Read every value below as a machine-learned estimate of what the stated method would give, not as a calculation or measurement. Some random noise has been added.

The relaxed work of separation (impurity left on the energetically preferred surface) obtained with ML-predicted r2SCAN for the In(101)/CrB-type VB(111) interface with 0.78 ML of B (remark: not checked against measurements) is about 1.6 J/m².
The short answer is that the ML-predicted r2SCAN relaxed separation work for Bi(0001)/HfSi2(111) (C49 structure) with 7.0 atoms of B per square nanometre between film and substrate (remark: not checked against measurements) is 0.5 J/m².
The ML-predicted r2SCAN prediction for the relaxed separation energy per unit area of Ta(110) on tetragonal zirconia-type ZrO2(101) with B impurities at 5.9e14 cm⁻² trapped beneath the film (remark: not checked against measurements) is about 2.10 J/m2.
Modelling Cr(110) on matlockite-type LaOBr(001) with H at 4.9 atoms per nm² where the two meet (remark: not checked against measurements) with ML-predicted r2SCAN, one finds that the work of adhesion (energy per area to part the interface into relaxed surfaces, leaving the impurity where the energy is lower) is about 0.2 J/m2.
For a layer of Bi(0001) on a substrate of WO3(001) (monoclinic tungsten trioxide structure) with 6.5 O atoms per square nanometre sandwiched between them (remark: not checked against measurements), we find the ML-predicted r2SCAN relaxed separation work (lower of the values for leaving the impurity on the film or on the substrate) to be 0.15 J/m².
The table lists the ML-predicted r2SCAN work of separation for the Ca(001)/aluminium diboride-type ScB2(10-11) interface with 11.9 atoms of O per square nanometre (remark: not checked against measurements) as 0.8 J/m2.
ML-predicted r2SCAN+rVV10 film-substrate work of separation (including relaxation, with the impurity remaining on the surface where it is more stable) for the Sb(0001)-on-fluorite-type CaF2(111) interface carrying 7.9 Cl atoms per square nanometre (remark: this method failed a lab check: a work of adhesion's change between two substrates): 0.4 J/m2.
The value we adopt for the ML-predicted r2SCAN relaxed interfacial work of separation of an overlayer of In(101) on SrMoO3(110) (cubic perovskite structure) with 3.6 atoms of C per square nanometre at the buried interface (remark: not checked against measurements) is 0.65 J/m².
Estimated work of separation for Ag(001) on HfO2(210) (polar orthorhombic hafnia structure) with an amount of S equivalent to 1/2 ML between them (remark: this method failed a lab check: a work of adhesion's change between two substrates) (ML-predicted r2SCAN+rVV10): 1.0 J/m2.
For the relaxed work of separation (cost per unit area of detaching the film, with the impurity on the more favourable face) for B-ended aluminium diboride-type HfB2(0001) covered first with 6.9e14 O atoms per square centimetre and then with Sn(100) (remark: not checked against measurements), the ML-predicted r2SCAN value is about 0.7 J/m2.
The film-substrate work of separation (including relaxation, with the impurity remaining on the surface where it is more stable) obtained with ML-predicted r2SCAN for a film of Au(111) on WO3(001) (monoclinic tungsten trioxide structure) with 1.2e15 atoms/cm² of B at the interface (remark: not checked against measurements) is 0.5 J/m².
In the ML-predicted r2SCAN description of an overlayer of K(110) on LaAlO3(11-20) (rhombohedral perovskite structure) with F at an areal density of 9.9 nm^-2 at the buried interface (remark: not checked against measurements), the separation energy per unit area (after relaxation, impurity kept on the side that minimizes the energy) is 0.6 J/m2.
The separation energy per unit area (after relaxation, impurity kept on the side that minimizes the energy) for Ba(110) on TaN-ended ε-Fe2N-type Ta2N(10-11) with C at 3/4 monolayer coverage where the two meet (remark: not checked against measurements), according to ML-predicted r2SCAN, is 2.0 J/m2.
Method: ML-predicted r2SCAN; property: separation energy per unit area (after relaxation, impurity kept on the side that minimizes the energy); structure: rock salt-type NbN(001) coated with Pd(001), with 0.92 ML of P at the boundary (remark: not checked against measurements); value: about 1.0 J/m2.
The ML-predicted r2SCAN+rVV10 value of the relaxed separation energy per unit area for an interface holding C impurities at 3.0e14 cm⁻² between Ag(001) and Sr-ended SrHfO3(010) (orthorhombic perovskite structure) (remark: this method failed a lab check: a work of adhesion's change between two substrates) is 0.5 J/m².
For the separation energy per unit area (after relaxation, impurity kept on the side that minimizes the energy) for the Li(110)-on-B-ended aluminium diboride-type TiB2(0001) interface carrying Ti at 2.5 atoms per nm² (remark: this method has passed no lab check, and failed one on pairs that react), the ML-predicted r2SCAN+rVV10 value is about 3.9 J/m².
Applied to the Os(0001)/PtCoO2(01-12) (delafossite structure) boundary decorated with 7.2e14 C atoms per square centimetre (remark: not checked against measurements), ML-predicted r2SCAN gives the relaxed work of adhesion as 1.76 J/m².
Q: What is the ML-predicted r2SCAN+rVV10 work of separation after relaxation for an interface holding 6.5 atoms of S per square nanometre between Au(111) and Ti-ended Ti2SC(0001) (211 MAX structure) (remark: this method has passed no lab check, and failed one on pairs that react)? A: 0.66 J/m².
